Formula  Functional  Grain boundary segregation free energy [eV]
Mn in Al at 800 K  ML-DFT-r2SCAN  -0.09